formula	space group	case	method	remark	result
Ca3Zn3Co4NiP4	I4/mmm, tetragonal	-	ML-r2SCAN	-	Drude plasma frequency 3.50 eV
Ti3Mn2Ni5P5	Imm2, orthorhombic	-	ML-r2SCAN	-	shear modulus G 96 GPa
Ti3As3Te	I-43m	-	ML-r2SCAN	-	E_f -0.85 eV atom⁻¹
Sr3CrRhO6	R-3c, rhombohedral	-	ML-r2SCAN	-	electron effective mass m* 6.2 m₀
SnS(100)/SrCaGe(001) heterojunction	-	-	ML-r2SCAN+rVV10 with HSE06 band edges	-	VBO (film relative to the substrate) -0.87 eV
Pd2PtGa7	P4mm	-	ML-r2SCAN	-	predicted energy band gap 0.00 eV
Si0.09375Ge0.90625/Si0.6875Ge0.28125Sn0.03125 on GaAs0.625P0.375(001)	-	-	ML-HSE06 with spin–orbit coupling	this method failed a lab check	CBO (second layer relative to the first layer) -0.41 eV
Sc7GeSe5	Cmcm	(130) surface	ML-r2SCAN	-	vacuum work function 3.17 eV
CaCl2(110)/Ta(110)	-	-	ML-r2SCAN+rVV10	this method failed a lab check	work of separation W_sep 0.97 J m⁻²
KCo4Ga5	F222	Co migration by the vacancy mechanism, path: the easiest	ML-r2SCAN on a learned potential's paths	-	migration barrier 1.42 eV
P63/mmc Zn(0001) on P63/mmc MoS2(0001)	-	-	ML-r2SCAN+rVV10 with HSE06 band edges	this method failed a lab check	n-SBH 0.38 eV
Sm4FeCo16Ni3	P-6m2	(11-21) surface	ML-r2SCAN	-	vacuum work function 3.77 eV
tungsten containing dissolved platinum at 600 kelvin	-	-	ML-r2SCAN	-	free energy of solute segregation to grain boundaries -1.75 eV
ScS	P4mm	(111) surface	ML-r2SCAN+rVV10	-	surface formation energy 1.03 J m⁻²
MgTcO3	R-3, rhombohedral	-	ML-r2SCAN	-	electron effective mass m* 7.7 m₀
C7H13BF3N	P2_1/m, monoclinic	-	ML-r2SCAN+rVV10	-	E_f -0.59 eV atom⁻¹